Values estimated by a neural network for known or invented materials (not simulated directly)

When Nb5Ta2 (P1, #1) is calculated with ML-r2SCAN, the bulk modulus is 181 GPa.

When Pd2SeSn6Te (R3m, #160) is calculated with ML-r²SCAN+D4, the bulk modulus is 55 GPa.

When Nb7Rh24Ta (P-3, #147) is calculated with ML-r2SCAN, the bulk modulus is 277 GPa.

We ran ML-r2SCAN on CsPd2Te3 (P-3m1, #164) and found that its bulk modulus is 20.1 GPa.

When As4BeCuGe2 (I-42m, #121) is calculated with ML-r²SCAN+rVV10, the bulk modulus is 78 GPa.

We ran ML-r2SCAN on Pt3Sr3Zn8 (Immm, #71) and found that its bulk modulus is 68 GPa.

We ran ML-r2SCAN on CNb2 (Pbcn, #60) and found that its bulk modulus is 244 GPa.

When B4FeLa (Pbam, #55) is calculated with ML-r2SCAN, the bulk modulus is 168 GPa.